Predictions of a model fitted to DFT for materials that may not exist (not simulated directly):

The (100) surface plane of Co2NiAl3 (space group C2/m, No. 12) was studied in ML-r²SCAN, where its r2SCAN-calculated hydrogen adsorption energy ΔE_H equals -0.7 eV. The (210) surface plane of RhCrSe (space group P213, No. 198) was studied in ML-r²SCAN, where its ΔE_OH* (r2SCAN) equals -0.8 eV. Within an ML model of the study of adsorption in HSE06 (starting from r²SCAN's structures), the (01-15) surface plane of Zr7N8 (space group R-3m, No. 166) is found to have an E_ads(H) from HSE06 of -0.7 eV. Within an ML model of the study of adsorption in HSE06+D4 (starting from r²SCAN+rVV10's structures), the (10-11) surface plane of Y3Pd2In3 (space group P-62m, No. 189) is found to have an energy of adsorption of CO from the D4-corrected HSE06 hybrid functional of -1.6 eV. The (010) surface of Ir4Sn3Te5 (space group Pca21) was studied in ML-RPBE, where its S adsorption energy (RPBE) equals 0.0 eV. The (100) surface plane of Ta2Nb4In3Rh6 (space group P4/mbm, No. 127) was studied in ML-BEEF-vdW, on RPBE's structures, where its E_ads of CO (BEEF-vdW) equals -1.9 eV. Within ML-RPBE, the (10-10) surface plane of LaCo5 (space group P6/mmm, No. 191) is found to have an O adsorption energy (RPBE) of -2.0 eV. Within an ML model of the study of adsorption in HSE06 (starting from r²SCAN+rVV10's structures), the (010) surface of WBi3 (space group P21/c) is found to have an E_ads(O) from HSE06 of 1.0 eV. Within ML-RPBE, the (101) surface plane of Pd6C (space group C2/m, No. 12) is found to have a H adsorption energy (RPBE) of -0.4 eV. Within an ML model of the study of adsorption in HSE06 (starting from r²SCAN+rVV10's structures), the (10-1) surface plane of C33H20 (space group P1, No. 1) is found to have an E_ads(H) from HSE06 of 0.4 eV. Within an ML model of the study of adsorption in HSE06+D4 (starting from r²SCAN's structures), the (011) surface plane of Sr3ZnIn (space group P21/m, No. 11) is found to have a H adsorption energy (HSE06+D4) of -0.7 eV. The (110) surface of CaYAuZn (space group P4mm) was studied in ML-r²SCAN, where its r2SCAN-calculated oxygen adsorption energy ΔE_O equals -2.4 eV. Within ML-RPBE, the (001) surface plane of V2WCr2P4 (space group C2/m, No. 12) is found to have an O adsorption energy (RPBE) of -0.5 eV. The (100) surface plane of Cr2Ir (space group I4/mmm, No. 139) was studied in ML-RPBE, where its O adsorption energy (RPBE) equals -1.3 eV. Within ML-r²SCAN, the (130) surface plane of Sr2La2O5 (space group Cmcm, No. 63) is found to have a ΔE_NH3* (r2SCAN) of -0.8 eV. Within ML-RPBE, the (100) surface plane of La3Te4 (space group I-43d, No. 220) is found to have a N adsorption energy (RPBE) of -1.7 eV. The (110) surface plane of KF2 (space group Pbcn, No. 60) was studied in ML-RPBE, where its N adsorption energy (RPBE) equals 2.7 eV. Within ML-RPBE, the (111) surface plane of Sc2SbS (space group Pnma, No. 62) is found to have a H adsorption energy (RPBE) of -0.7 eV. The (100) surface plane of Sc2TiV2GeC4 (space group I4mm, No. 107) was studied in ML-RPBE, where its N adsorption energy (RPBE) equals -1.6 eV. The (001) surface plane of Sr3Pt5S (space group Pmmn, No. 59) was studied in ML-RPBE, where its H adsorption energy (RPBE) equals -0.5 eV. The (100) surface plane of InScCu4 (space group F-43m, No. 216) was studied in ML-r²SCAN, where its r2SCAN-calculated hydrogen adsorption energy ΔE_H equals -0.6 eV. Within an ML model of the study of adsorption in HSE06+D4 (starting from r²SCAN's structures), the (10-10) surface of Te4GaN3 (space group P63/mmc) is found to have an O adsorption energy (HSE06+D4) of 1.3 eV. Within ML-RPBE, the (100) surface plane of Zr4RhGa (space group I422, No. 97) is found to have a H adsorption energy (RPBE) of -0.9 eV. Within ML-RPBE, the (011) surface plane of Li2CdO2 (space group Immm, No. 71) is found to have a H adsorption energy (RPBE) of 0.0 eV. The (001) surface plane of Ir3Sn4 (space group Pnma, No. 62) was studied in an ML model of the study of adsorption in HSE06+D4 (starting from r²SCAN's structures), where its H adsorption energy (HSE06+D4) equals -0.7 eV. Within ML-r²SCAN, the (100) surface of La7Si3B14Ir25 (space group P-421m) is found to have a ΔE_CH3* (r2SCAN) of -0.1 eV. The (110) surface plane of Ti3V20InMo6 (space group F-43m, No. 216) was studied in ML-RPBE, where its H2O adsorption energy using the revised PBE functional of Hammer, Hansen and Nørskov equals -0.7 eV. Within ML-RPBE, the (101) surface plane of Mn2Ni3Ga (space group Cmmm, No. 65) is found to have a N adsorption energy (RPBE) of -0.4 eV. The (100) surface of C12H8CdN10S2 (space group Aea2) was studied in an ML model of the study of adsorption in HSE06+D4 (starting from r²SCAN's structures), where its H adsorption energy (HSE06+D4) equals 0.4 eV. The (0001) surface plane of MnCo5Ge3 (space group P-31m, No. 162) was studied in ML-RPBE, where its H adsorption energy (RPBE) equals -0.1 eV. The (103) surface plane of SrNiSi2O6 (space group I-42m, No. 121) was studied in an ML model of the study of adsorption in HSE06+D4 (starting from r²SCAN's structures), where its energy of adsorption of OH from the D4-corrected HSE06 hybrid functional equals 0.4 eV. The (110) surface plane of Y2Co2IrB6 (space group Cmmm, No. 65) was studied in an ML model of the study of adsorption in HSE06+D4 (starting from r²SCAN's structures), where its energy of adsorption of CH3 from the D4-corrected HSE06 hybrid functional equals -0.4 eV.